Calculated results with some random noise added

approximate HSE06 predicts that F at an O site paired with a Sr atom occupying a Hf site in Hf0.5Zr0.5O2 in hafnia's polar orthorhombic form, with Hf and Zr in alternate (001) planes (remark: the host may rearrange around F_O–Sr_Hf(+2); the host may rearrange around F_O–Sr_Hf(+1)) has a +2/+1 ionization level above the VBM of 0.53 eV. approximate r2SCAN predicts that interstitial C in CoSi2 (fluorite-type) (remark: The final single points moved r2SCAN's barrier by -0.31 eV, so it depends on the k-points, or on which electronic state a run finds; In r2SCAN a form with the displaced host atom further from the guest, or the host further rearranged, lies up to 0.5 eV below the lowest compact form) has a long-range migration barrier (at least along [0 1 1]) of 1.13 eV.